* Hg₃Te₂Se in Cmc2₁: ML-r²SCAN+rVV10 mean phonon frequency 87 cm-1
* Mn₂Rh₃O₈ (manganese rhodium oxide) in C2/m: ML-DFT (r2SCAN) mean phonon frequency 375 cm-1
* Gd-Ru compound Gd₁₁Ru₄ in Fm-3m: ML-DFT (r2SCAN) mean phonon frequency 93 cm-1
* BiNiO₄ (bismuth nickel oxide) in I4₁md: ML-r²SCAN+U mean phonon frequency 341 cm-1
* Sr₃ZrBi₆Se₁₂ (strontium zirconium bismuth selenide) in P-6m2: ML-r²SCAN+rVV10 mean phonon frequency 105 cm-1
* AgYSSe in Cmm2: ML-r²SCAN+rVV10 mean phonon frequency 142 cm-1
* Ba-Au compound BaAu in Cmcm: ML-DFT (r2SCAN) mean phonon frequency 66.2 cm-1
* Dy3InGaAuS8 in Ama2: ML-r²SCAN+rVV10 mean phonon frequency 190 cm-1
* Cu₃Be₃Sc₂P₈O₂₉ in P2₁/c: ML-DFT (r2SCAN) mean phonon frequency 531 cm-1
* Ca₂H₃I in P-3m1: ML-DFT (r2SCAN) mean phonon frequency 489 cm-1
* GaSrS₃ (gallium strontium sulfide) in P-31m: ML-DFT (r2SCAN) mean phonon frequency 193 cm-1
* AlIn4Ga6N11 in P-4m2: ML-DFT (r2SCAN) mean phonon frequency 393 cm-1
* Cr₂NaKGe₄O₁₂ in Cm: ML-r²SCAN+U mean phonon frequency 399 cm-1
* Cd2HgSe3 in Imm2: ML-r²SCAN+rVV10 mean phonon frequency 115 cm-1
* Tb3Ho3Cr2O12 in C2: ML-r²SCAN+U mean phonon frequency 332 cm-1
* MgAlSi in P-6m2: ML-DFT (r2SCAN) mean phonon frequency 223 cm-1
* Sc₅P₂S₄ in C2/m: ML-DFT (r2SCAN) mean phonon frequency 237 cm-1
* PF₅ in P2₁2₁2₁: ML-r²SCAN+rVV10 mean phonon frequency 438 cm-1
* Ba₁₀Ge₂Te₂SeS₁₁ in R-3: ML-r²SCAN+rVV10 mean phonon frequency 144 cm-1
* BaMgMnS₃ (barium magnesium manganese sulfide) in Cmcm: ML-DFT (r2SCAN) mean phonon frequency 183 cm-1
* Cs3RbMn2Sn2Te8 in I-42m: ML-r²SCAN+rVV10 mean phonon frequency 92 cm-1
* WCrCa₂Ba₂F₁₄ in P-1: ML-r²SCAN+U+rVV10 mean phonon frequency 252 cm-1
* Sr₂NbWN₅ (strontium niobium tungsten nitride) in Cmc2₁: ML-DFT (r2SCAN) mean phonon frequency 354 cm-1
* CuScCr₄S₈ (copper scandium chromium sulfide) in F-43m: ML-r²SCAN+rVV10 mean phonon frequency 243 cm-1